Estimates for ideal, clean interfaces

Formula, Theory, Remark, W_sep [J/m²]
CoSi2(110)/LaCuO3(01-12) interface, ML-r²SCAN+rVV10, -, 4.64
Cu(111)/Ti-terminated Ti3SiC2(0001) (312 MAX structure), ML-r²SCAN+rVV10, "this method has passed no lab check, and failed one on pairs that react", 4.14
PdCoO2(0001)/Tb2O2Te(103) interface, ML-r²SCAN+rVV10, this method failed a lab check: work of separation, 2.77
Sr2NBr(0001)/Pr2O2Te(101) interface, ML-r²SCAN+rVV10, -, 0.29
TaSe3(10-2)/AgCd2GaS4(100) interface, ML-r²SCAN+rVV10, this method failed a lab check: work of separation, 0.32
TiC(100)/TiAlN2(110) [rock salt (100)] interface, ML-r²SCAN+rVV10, -, 4.02
ScNi2(111)/Cu2GeTe3(010) interface, ML-r²SCAN+rVV10, -, 2.37
R-3m BaSiF6(11-20) on R-3m RbDyO2(0001), ML-r²SCAN+rVV10, -, 0.27
P6/mmm SrPd5(11-21) on I4/mmm Sr2ZnN2(110), ML-r²SCAN+rVV10, this method failed a lab check: work of separation, 1.62
LaGa2(10-11)/tetragonal GeO2(110) interface, ML-r²SCAN+rVV10, this method failed a lab check: work of separation, 1.55
CuGaO2(01-12)/PbZrO3(001) interface, ML-r²SCAN+rVV10, -, 1.65
Li(110)/Sc-terminated ScB2(0001) (aluminium diboride structure), ML-r²SCAN+rVV10, "this method has passed no lab check, and failed one on pairs that react", 1.61
PtSi(101)/Pt2Ge3(001) interface, ML-r²SCAN+rVV10, -, 2.39
ZnSiAs2(110)/ScF3(110) interface, ML-r²SCAN+rVV10, -, 0.82
Cu3Al(021)/Zr(10-10) interface, ML-r²SCAN+rVV10, -, 3.32
SrNbO3(100)/Ir(100) interface, ML-r²SCAN+rVV10, -, 3.76
LuPd(110)/Hf3Ge2(110) interface, ML-r²SCAN+rVV10, -, 3.07
Os(0001) on BN(110) (zinc blende structure), ML-r²SCAN+rVV10, this method failed its lab check, 2.35
PtTe2(0001)/GaP(110) interface, ML-r²SCAN+rVV10, this method failed a lab check: work of separation, 0.34
Pd(100)/MgIn2S4(100) interface, ML-r²SCAN+rVV10, this method failed a lab check: work of separation, 2.07
CaTi2O4(001)/TbHg(111) interface, ML-r²SCAN+rVV10, -, 2.06
Ni(100)/Ge(100) interface, ML-r²SCAN+rVV10, this method failed a lab check: work of separation, 3.04
Pm-3m YAg(110) on P-3m1 TiTe2(0001), ML-r²SCAN+rVV10, -, 1.57
CoPt(101)/Ni3C(10-14) interface, ML-r²SCAN+rVV10, -, 3.88
tetragonal MoO2(001)/ferroelectric orthorhombic ZrO2(110) interface, ML-r²SCAN+rVV10, this method failed a lab check: work of separation, 2.41
MgAu(110)/BaSiO3(001) interface, ML-r²SCAN+rVV10, this method failed a lab check: work of separation, 1.07
CdCN2(11-20)/CdF2(110) interface, ML-r²SCAN+rVV10, -, 0.91
Pd2Si(11-21)/RbLaS2(0001) interface, ML-r²SCAN+rVV10, this method failed a lab check: work of separation, 0.35
rhombohedral MoS2(0001)/Ca2PI(10-14) interface, ML-r²SCAN+rVV10, -, 0.35
ErMg(111)/CoGa(111) interface, ML-r²SCAN+rVV10, -, 3.68
P63/mmc Li3As(10-10) on R-3m Bi2Te3(0001), ML-r²SCAN+rVV10, -, 0.44
P-3m1 Ta2C(0001) on Cmcm Pd3S(001), ML-r²SCAN+rVV10, -, 4.22